Estimates from a network trained on simulations for possibly hypothetical materials (not calculations):

Calculations on melt-quenched amorphous Si0.92Sc0.08O1.35N0.4 with ML-HSE06 (remark: a learned potential made the glass) yield a predicted E_gap (incl. tail states) of 4.5 eV.

With ML-r2SCAN+rVV10 with HSE06 band edges, we obtain for a hexagonal YSi2(11-20)/hexagonal MnTe(10-12) Schottky contact, lattice match 2 (remark: this method failed a lab check) an electron Schottky barrier of 0.8 eV.